Machine-learning estimates, not calculations

P63/mmc Mg(0001) on I4/mcm Cr5B3(101) by ML-r²SCAN+rVV10 → work of separation 2.95 J/m²
NdB₆ (111) [Pm-3m] deposited on YbIn (111) [Pm-3m] by ML-r²SCAN+rVV10 → work of separation 1.69 J/m²
NbAs (103) [I4₁md] deposited on ScB₂ (11-20) [P6/mmm] by ML-r²SCAN+rVV10 → work of separation 2.57 J/m²
C (0001) [P6₃/mmc] deposited on Cu (100) [Fm-3m] by ML-r²SCAN+rVV10 → work of separation 0.49 J/m²
Im-3m Li(110) on Cmc21 Y3GaO6(110) by ML-r²SCAN+rVV10 (remark: this method failed a lab check: work of separation) → work of separation 1.25 J/m²
P4/mmm TiAlN2(110) [rock salt (100)] on Fm-3m ThN(100) by ML-r²SCAN+rVV10 → work of separation 1.32 J/m²
Im-3m Cr(110) on P-6m2 WC(10-10) by ML-r²SCAN+rVV10 → work of separation 5.36 J/m²
TaRu (111) [P4/mmm] deposited on Tl (0001) [P6₃/mmc] by ML-r²SCAN+rVV10 → work of separation 2.3 J/m²
YGe (001) [Cmcm] deposited on Ti₂C (111) [Fd-3m] by ML-r²SCAN+rVV10 → work of separation 2.81 J/m²
Pt₂Si (112) [I4/mmm] deposited on SrSnO₃ (001) [Pnma] by ML-r²SCAN+rVV10 (remark: this method failed a lab check: work of separation) → work of separation 1.81 J/m²
TiB (001) [Pnma] deposited on LaSn₃ (100) [Pm-3m] by ML-r²SCAN+rVV10 → work of separation 2.75 J/m²
PtSn (10-11) [P6₃/mmc] deposited on TiB₂ (10-12) [P6/mmm] by ML-r²SCAN+rVV10 → work of separation 3.35 J/m²
TaB₂ (10-12) [P6/mmm] deposited on Fe₃Al₂Si₃ (001) [P-1] by ML-r²SCAN+rVV10 (remark: this method failed a lab check: work of separation) → work of separation 4.42 J/m²
SrTl (100) [Pm-3m] deposited on Sn (110) [I4₁/amd] by ML-r²SCAN+rVV10 → work of separation 1.69 J/m²
Hf₃Te₂ (001) [I4/mmm] deposited on B₆O (01-12) [R-3m] by ML-r²SCAN+rVV10 (remark: this method failed a lab check: work of separation) → work of separation 0.93 J/m²
P63/mmc WB2(0001) on P21 Te2O5(100) by ML-r²SCAN+rVV10 (remark: this method failed a lab check: work of separation) → work of separation 4.02 J/m²